Output of a DFT surrogate for known or invented materials:

ML-r2SCAN run on hexagonal VWN₂ (P6₃/mmc, No. 194), neutral N-site vacancy (v_{N}), μ_N at the N-rich limit finished: E_f = 1.95 eV
ML-r2SCAN+U run on rhombohedral PbGa₄O₈ (R3̄m, No. 166), neutral Ga-site vacancy (V_{Ga}), μ_Ga at the Ga-rich limit finished: E_f = 9.02 eV
ML-r2SCAN run on orthorhombic CaMgTl₂O₅ (Cmcm, No. 63), neutral O-site vacancy (V_{O}), μ_O at the O-rich limit finished: E_f = 1.82 eV
ML-r2SCAN+rVV10 run on triclinic BaAuS₆ (P1̄, No. 2), neutral Au-site vacancy (V_{Au}), μ_Au at the Au-rich limit finished: E_f = 1.03 eV
ML-r2SCAN run on Na2PdSe2 (Cmc21), neutral Se vacancy, Se-rich finished: E_f = 2.38 eV
ML-r2SCAN run on tetragonal barium orthostannate (Ba₂SnO₄) (P4₂/ncm, No. 138), neutral Ba-site vacancy (V_{Ba}), μ_Ba at the Ba-rich limit finished: E_f = 9.04 eV
ML-r2SCAN+U run on trigonal RaMnO₂ (P3₁21, No. 152), neutral Mn-site vacancy (V_{Mn}), μ_Mn at the Mn-rich limit finished: E_f = 3.26 eV
ML-r2SCAN run on tetragonal scandium arsenate (ScAsO₄) (I4₁/amd, No. 141), neutral O-site vacancy (V_{O}), μ_O at the O-rich limit finished: E_f = 2.68 eV
ML-r2SCAN run on orthorhombic TiPbO₄ (Cmmm, No. 65), neutral Pb-site vacancy (V_{Pb}), μ_Pb at the Pb-rich limit finished: E_f = 7.30 eV
ML-r2SCAN run on La3NiSe4 (I-42d), neutral Se vacancy, Se-rich finished: E_f = 4.03 eV
ML-r2SCAN+U run on Magnéli phase Ti₇O₁₃, neutral Ti-site vacancy (V_{Ti}), μ_Ti at the Ti-rich limit finished: E_f = 3.79 eV
ML-r2SCAN run on Al48Ge11SiO96 (C2/m), neutral O vacancy, O-rich finished: E_f = 4.84 eV
ML-r2SCAN run on orthorhombic NiCu₃ (Imm2, No. 44), neutral Ni-site vacancy (V_{Ni}), μ_Ni at the Ni-rich limit finished: E_f = 1.10 eV
ML-r2SCAN run on cubic NaLuPd₆O₈ (Pm3̄, No. 200), neutral Na-site vacancy (V_{Na}), μ_Na at the Na-rich limit finished: E_f = 2.94 eV
ML-r2SCAN run on La3AsO6 (Cmc21), neutral O vacancy, O-rich finished: E_f = 3.83 eV
ML-r2SCAN run on tetragonal Li₂YTa₂O₇ (I4/mmm, No. 139), neutral O-site vacancy (V_{O}), μ_O at the O-rich limit finished: E_f = 5.88 eV